RbSn4S8 (P1), interstitial Rb
functional: ML-HSE06
remark: further charges may be stable
transition level ε(+/0) measured from the VBM: 1.98 eV

fcc Rh, dilute limit of Si doping
functional: ML-r2SCAN
impurity solution energy relative to its pure element: -1.57 eV